{"compound": "ZnFe2As2O7", "space_group": "Cm", "method": "ML-r2SCAN+U", "Θ_D [K]": 324}
{"compound": "Ni3Rh4", "space_group": "Cm", "method": "ML-r²SCAN", "Θ_D [K]": 450}
{"compound": "Sc8AsP3O8", "space_group": "R3m", "method": "ML-r²SCAN", "Θ_D [K]": 512}
{"compound": "Ca8Ga3Ni4AgSn16", "space_group": "Fddd", "method": "ML-r²SCAN", "Θ_D [K]": 248}
{"compound": "DyNiSn4", "space_group": "Cmmm", "method": "ML-r²SCAN", "Θ_D [K]": 246}
{"compound": "GdTi(BO3)2", "space_group": "P1", "method": "ML-r2SCAN+U", "Θ_D [K]": 511}
{"compound": "YScIr4", "space_group": "P4/mmm", "method": "ML-r²SCAN", "Θ_D [K]": 321}
{"compound": "Ba3SrSc2Nb5Te7", "space_group": "P3m1", "method": "ML-r2SCAN+rVV10", "Θ_D [K]": 251}
{"compound": "CsAsO3", "space_group": "P2_12_12_1", "method": "ML-r²SCAN", "Θ_D [K]": 185}
{"compound": "Mn2Rh5Co", "space_group": "Amm2", "method": "ML-r²SCAN", "Θ_D [K]": 415}
{"compound": "ScAgAl2", "space_group": "Pnma", "method": "ML-r²SCAN", "Θ_D [K]": 449}
{"compound": "Mg4PdGa3", "space_group": "P4/mmm", "method": "ML-r²SCAN", "Θ_D [K]": 272}
{"compound": "TbCaFe2", "space_group": "Amm2", "method": "ML-r²SCAN", "Θ_D [K]": 236}
{"compound": "Nb3V4Mo2O18", "space_group": "P-1", "method": "ML-r2SCAN+U", "Θ_D [K]": 616}
{"compound": "Y3SiZnIn3", "space_group": "P-6", "method": "ML-r²SCAN", "Θ_D [K]": 313}
{"compound": "V3FePd12", "space_group": "P-62m", "method": "ML-r²SCAN", "Θ_D [K]": 356}
{"compound": "CsN8", "space_group": "P6222", "method": "ML-r²SCAN", "Θ_D [K]": 165}
{"compound": "Ba4La8Ti3In9", "space_group": "R-3", "method": "ML-r²SCAN", "Θ_D [K]": 180}
{"compound": "Sr2SiCuAl4", "space_group": "Amm2", "method": "ML-r²SCAN", "Θ_D [K]": 406}
{"compound": "Ti3Ni3As10Pt4", "space_group": "I4mm", "method": "ML-r²SCAN", "Θ_D [K]": 318}
{"compound": "Sr6Cd3Te3P7", "space_group": "Cmce", "method": "ML-r²SCAN", "Θ_D [K]": 270}
{"compound": "Cs3VCl6·4H2O", "space_group": "Immm", "method": "ML-r2SCAN+U", "Θ_D [K]": 201}
{"compound": "Ag2ZnSiTe4", "space_group": "P-1", "method": "ML-r2SCAN+rVV10", "Θ_D [K]": 181}
{"compound": "Pt8Bi2As", "space_group": "P4/mmm", "method": "ML-r²SCAN", "Θ_D [K]": 156}
{"compound": "BNbO4", "space_group": "C2/m", "method": "ML-r²SCAN", "Θ_D [K]": 688}
{"compound": "ScOsIrSi", "space_group": "F-43m", "method": "ML-r²SCAN", "Θ_D [K]": 413}
{"compound": "UMo2Rh10", "space_group": "Cmcm", "method": "ML-r²SCAN", "Θ_D [K]": 419}
{"compound": "Au2GaBi", "space_group": "P2_1/m", "method": "ML-r²SCAN", "Θ_D [K]": 142}
{"compound": "Na2Al2PdSeF9", "space_group": "P-1", "method": "ML-r2SCAN+rVV10", "Θ_D [K]": 388}
{"compound": "Rh2Ga", "space_group": "Pnma", "method": "ML-r²SCAN", "Θ_D [K]": 372}
{"compound": "La4CoTm", "space_group": "C2/c", "method": "ML-r²SCAN", "Θ_D [K]": 157}
{"compound": "Ca2RhAu3Ga4", "space_group": "P-4m2", "method": "ML-r²SCAN", "Θ_D [K]": 211}